ML-r²SCAN+rVV10 with HSE06 band edges predicts that monolayer GeSe on graphite (remark: this method failed a lab check) has a Φ$_{Bn}$ of 1.40 eV.
ML-r²SCAN with HSE06 band edges gives a tungsten atom occupying a niobium lattice site ($\mathrm{W_{Nb}}$) in rhombohedral Ba$_6$SnNb$_4$O$_{18}$ (barium tin niobium oxide) [R$\bar{3}$m, no. 166] (remark: further charges may be stable) a donor level (+/0) above E$_v$ of 3.98 eV.